Properties predicted by machine learning for materials that may not exist (not first-principles results):

Calculations on monolayer PtSe2 on ZrSiS with ML-r2SCAN+rVV10 yield an energy per unit area to separate the interface into unrelaxed slabs of 0.30 J m⁻².